Values estimated by a neural network for possibly hypothetical materials.

largely disordered AlCd on amorphous ZrO2 with 4.5 O/nm² between them; ML-DFT (r2SCAN) (remark: a learned potential made the glass); W_sep (unrelaxed) 3.60 J/m2
ZrO2 with a MoPb metal gate; ML-DFT (r2SCAN) (remark: a learned potential made the glass); W_sep (unrelaxed) 0.34 J/m2
ZrO2 with a V3Sb metal gate; ML-DFT (r2SCAN) (remark: a learned potential made the glass); W_sep (unrelaxed) 1.22 J/m2
Al2O3 with a MgPt metal gate, interfacial oxygen 7 nm⁻²; ML-DFT (r2SCAN) (remark: a learned potential made the glass); W_sep (unrelaxed) 3.29 J/m2